Predictions of a model fitted to DFT for materials that may not exist:

At the ML-r²SCAN shifted to the HSE06 gap level, Y3InS6 (space group Pnnm) shows a refractive index along the c axis at 589 nm of 2.88. According to ML-r²SCAN+rVV10 shifted to the HSE06 gap, AmBrF (space group P4/nmm, tetragonal) has a refractive index along the c axis at 589 nm of 2.05.